| Compound | Space group | Theory | Unscreened plasma energy of free electrons [eV] |
|---|---|---|---|
| Sr₂MgCu₄Sn₃ intermetallic | P-4m2 | ML-r2SCAN | 4.58 |
| Y₄Co₅Ag intermetallic | P4/mmm | ML-r2SCAN | 2.49 |
| LaZr3Zn4Au | P-4m2 | ML-r2SCAN | 2.52 |
| Nb28ZnCdAs2 | Cmmm | ML-r2SCAN | 4.07 |